Machine-learning estimates, not calculations

film of fcc Pd(111) on rhombohedral MgPSe3(0001) by estimated r2SCAN+rVV10 (remark: this method failed a lab check: work of separation) -> interfacial work of separation 1.35 J/m2
film of tetragonal CuAl2(101) on hexagonal NiSb(10-10) by estimated r2SCAN+rVV10 -> interfacial work of separation 1.74 J/m2
film of orthorhombic TiGe2(010) on cubic ThN(100) by estimated r2SCAN+rVV10 -> interfacial work of separation 1.74 J/m2
film of orthorhombic BaGeO3(001) on hexagonal WSe2(0001) by estimated r2SCAN+rVV10 -> interfacial work of separation 0.35 J/m2